Surrogate-model predictions

{"formula": "monoclinic HfO2", "sg": "P21/c", "case": "In on Hf's site next to interstitial K", "xc": "estimated DFT-HSE06", "remark": "shallow levels aren't counted", "transition level above valence band (+1/0) [eV]": 0.36}
{"formula": "theta-Al₂O₃", "case": "defect pair of lithium substituting for aluminum and hafnium substituting for aluminum", "xc": "ML-predicted DFT-HSE06", "binding energy (positive if they attract) (Hf_Al(+1) + Li_Al(-2) → Hf_Al–Li_Al(-1)) [eV]": 1.3}